compound, symmetry, functional, mean electron effective mass [electron masses]
RaAl4O7, Pmn21, ML-DFT-r2SCAN, 0.4
AlInMg₂F₈, "C2/m, #12", ML-DFT-r2SCAN, 1.0